Properties predicted by machine learning for materials that may not exist.

Q: What does ML-r²SCAN+rVV10 with HSE06 band edges give for the AlP (110) (F-43m)/ZrO2 (110) (Pca2_1) heterojunction, fit 2?
A: The valence band offset ΔE_v (positive if lower in the substrate) is 3.0 eV.

Task: estimate the ML-DFT-r2SCAN result for a neutral Se vacancy in Ge2Se in Cmcm (Se-rich).
Answer: formation energy 2.0 eV

Task: estimate the ML-DFT-r2SCAN result for Ti2Am in #139.
Answer: resistivity ρ at 300 K 64 μΩ cm

Task: estimate the ML-r²SCAN+rVV10 result for P31c Si3N4(10-10) on Pnnm RuSb2(110) (remark: this method failed a lab check).
Answer: W_sep 1.4 J m⁻²

Q: What does ML-DFT-r2SCAN give for TaRuO4 in #113?
A: The modulus of rigidity is 100 GPa.

Q: What does an ML model of the study of a defect (r²SCAN+rVV10, against HSE06's band edges, with one trapped carrier's self-interaction removed) give for a Si-on-Cd substitution (Si_Cd) in ordered Mg0.4Cd0.6Se in #119 (remark: further charges may be stable)?
A: The defect formation energy for a midgap Fermi level, minimized over the allowed atomic chemical potentials is 0.6 eV.

Q: What does ML-DFT-r2SCAN give for ZnCu2V(210) in #129?
A: The work function φ is 4.2 eV.

Task: estimate the ML-DFT-HSE06 result for amorphous Zn97Mg3 oxynitride with 5% N (remark: a learned potential made the glass).
Answer: estimated band gap including tail states 3.1 eV

Q: What does an ML model of a dielectric-dependent hybrid + SOC give for the interface of BaSnO3 with BiAl0.25Sc0.75O3 on a (001) SrSnO3 substrate (remark: this method failed a lab check)?
A: The valence band offset ΔE_v (positive if lower in the second layer) is -1.4 eV.

Task: estimate the ML-DFT-r2SCAN result for RuAl on top of SiGe (001).
Answer: energy per unit interface area 0.5 J m⁻²

Q: What does ML-r²SCAN+rVV10 with HSE06 band edges give for a C-on-Sb substitution (C_Sb) in RbSb2 in #12 (remark: further charges may be stable)?
A: The (−/0) defect level above the top of the valence band is 0.4 eV.

Q: What does ML-DD-RSH-CAM give for a Se vacancy defect (Vac_Se) in Ba2P2Se6 in #14 (remark: further charges may be stable)?
A: The (0/+) defect level above the top of the valence band is 0.6 eV.